Machine-learning estimates, not calculations

YOF in R-3m, diffusing W interstitials carrying total charge +4, rhombohedral by surrogate HSE06 => migration barrier 2.21 eV
hafnon (HfSiO4), Al on Si's site next to C on O's site by surrogate HSE06 (remark: shallow levels aren't counted) => +3/+2 charge-state transition energy above the VBM 2.91 eV
ZnSe in F-43m, As_int carrying total charge +1, zinc-blende by estimated r2SCAN => migration barrier 0.56 eV
wurtzite AlN, In at a site normally held by Al next to the Be_i defect by ML-estimated HSE06 => binding energy of the neutral pair 0.32 eV
A-type La2O3, nearest-neighbor pair of arsenic at an oxygen site and a silver atom occupying a lanthanum site by surrogate HSE06 => binding energy, neutral complex from neutral partners 4.05 eV
baddeleyite-type HfO2, Na on the Hf sublattice next to an extra Cu atom between lattice sites by ML-HSE06 (remark: shallow levels aren't counted) => ε(+2/+1) − E_V 0.69 eV
cubic Sc2O3, Al on Sc's site next to a vacancy of O by ML-predicted HSE06 => complex binding energy for total charge +1 0.27 eV
monoclinic ZrO2, N on O's site next to interstitial O by ML-predicted HSE06 => binding energy (positive if they attract) (between neutral defects) 1.33 eV
silicon, As on Si's site next to La on Si's site by surrogate HSE06 => binding energy (positive if they attract) (As_Si(+1) + La_Si(+1) → As_Si–La_Si(+2)) 0.44 eV
anatase (TiO2), Cu_Ti-Na_Ti complex by surrogate HSE06 => charge-neutral pair binding energy 1.03 eV
fluorite CaF2, Sb atom at an interstitial site in the -1 charge state by ML-estimated r2SCAN => kinetic barrier to long-range diffusion 0.7 eV
4H-SiC, As on C's site next to Cl on C's site by ML-estimated HSE06 => reaction energy gain for As_C(+1) + Cl_C(-1) → As_C–Cl_C(0) 0.26 eV